1. Sc5Te8 in C2/m, monoclinic: ML-r2SCAN resistivity ρ at 300 K 63 micro-ohm cm
2. Cd0.6875Zn0.3125Te/MgTe, coherently strained to (001)-oriented CdTe: ML-HSE06 with spin–orbit coupling (remark: this method failed a lab check) valence-band offset (first layer minus the second layer) 0.74 eV